Estimates, from a fitted model

# ML-estimated thermal expansion coefficient [10⁻⁶ K⁻¹]; ML-estimated highest phonon frequency [THz]; ML-estimated thermal conductivity [W/m·K]; ML-estimated Debye temperature [K]; ML-estimated volume per atom V₀ [Å^3]
Ta₂NiS₆ is 12.9 12.7 8.4 261 18.94
hexagonal La₃Au₄Ge₂ (space group #189) is 14.2 5.12 5.8 197 23.2
Nd₃Ca₄YO₁₀ is 10.8 18.9 1.46 448 14.93
orthorhombic Ca₂PdO₄ (space group #55) is 11.9 18.6 4.18 463 12.28
cubic Dy₂Hf₁.₈Ni₀.₂O₇ (space group #225) is 7.7 23.9 1.82 448 12.65
Zn₀.₂₆Fe₂.₇₄O₄ is 9.6 20.0 7.1 540 10.48
YFeNi₂H₉ is 16.1 56.0 7.9 508 7.29
PbGa2Si2Se8 is 10.1 14.0 0.74 199 25.9
Co0.16Zn0.84O is 5.7 18.0 10.7 412 11.94
CoZrCl6 is 25.0 10.8 1.36 203 24.8
Ga7Sb4C2Cl5F13 is 22.4 29.4 0.98 200 19.79
Sm₄IrMg is 13.3 6.22 0.85 187 27.9
Mn₂Sb₀.₉Bi₀.₁ is 27.2 6.92 3.71 224 18.26
Cs₂H₆Si₄S₂O₇F₆ is 24.0 73.1 1.12 236 15.37
C₆₀N₄ is 8.7 54.2 70 948 9.06
LaO is 11.1 9.12 42.8 357 17.13